A machine-learned model estimated all of the following values to approximate the stated functional; they are not calculations or measurements. Some random noise has been added.

In estimated HSE, the binding energy (positive if they attract) (between neutral defects) associated with the Br(O)–Coᵢ complex in monoclinic hafnium oxide is about -0.7 eV.
In the case of an interstitial C atom complexed with an interstitial vanadium atom in molybdenite (MoS2) (P63/mmc), the association energy (positive if bound) for neutral pair from neutral constituents from estimated HSE is 1.01 eV.
This section concerns Os(0001) on RuSi(110) (caesium chloride structure) with 7.2 atoms of H per square nanometre trapped beneath the film (remark: this method has passed no lab check, and failed one on pairs that react), whose film-substrate work of separation (including relaxation, with the impurity remaining on the surface where it is more stable) in estimated r2SCAN+rVV10 is 3.2 J m-2.
For a Co–Nb defect pair (Co_{i}–Nb_{Si}) in diamond cubic silicon (Fd-3m), estimated HSE gives the complex binding energy (positive if bound) for neutral pair from neutral constituents as 1.53 eV.
For the pairing energy for neutral pair from neutral constituents (positive means attraction) of P on Ge's site next to interstitial Ta in diamond-cubic Ge (Fd-3m), estimated HSE yields 0.76 eV.
In the case of the Pt3Sn(111)/Pd-terminated PdCoO2(0001) (delafossite structure) interface after the addition of 9.0e14 F atoms per square centimetre (remark: this method has passed no lab check, and failed one on pairs that react), the relaxed work of adhesion from estimated r2SCAN+rVV10 is about 1.8 J m-2.
